Estimates, from a fitted model

# ML-estimated elastic stiffness constant C12 [GPa]; ML-estimated characteristic Debye temperature [kelvin]; ML-estimated average volume per atom [Å³ per atom]; ML-estimated thermal conductivity κ [W m⁻¹ K⁻¹]; ML-estimated ΔH_f [eV atom⁻¹]
KCaF3 is 22.8 419 16.75 4.44 -3.74
PbSr0.45Nb0.55O3 is 57 297 15.15 1.13 -2.29
Sr2Zr2Si3 is 38.5 323 23.9 4.52 -0.66
Fe0.2Mn0.8 (space group Fm-3m, #225) is 90 430 12.31 10.6 -0.04
K2MnBr6 is 11.8 144 30.4 0.66 -1.38
BaYb2 is 10.3 111 46.3 3.10 -0.10
HoSbRh (space group F-43m, #216) is 84 249 20.9 10.0 -1.04
Er0.95Sc0.05 is 29.8 190 30.2 9.2 -0.09
SnHg7P4Cl6 is 27.1 148 24.6 0.60 -0.53
Gd3TiAlO8 is 94 449 12.85 2.00 -3.65
InP0.95Sb0.05 is 55 295 25.7 20.9 -0.33
FeRh2S4 is 76 332 17.10 4.84 -0.52
Pr2Ti2Se7 is 45.1 239 23.4 0.64 -1.64
Sm3Cu6Al2 is 58 266 18.00 15.7 -0.33
CuPd2 is 155 293 13.85 88 -0.08
V3Cu is 97 434 13.41 10.7 0.00